| formula | functional | remark | Schottky barrier Φp [eV] |
|---|---|---|---|
| GdTaO4(001) [P2/c] covered by LuS(100) [Fm-3m] | ML-r2SCAN+rVV10 with HSE06 band edges | this method failed a lab check; 4f levels left out | 4.98 |